A fitted model's guesses for possibly hypothetical materials

formula; method; remark; density [g/cm³]
amorphous HfSnCuTe (atomic ratio Hf:Sn:Cu:Te = 29:29:4:38); ML-r2SCAN+rVV10; a learned potential made the glass; 8.07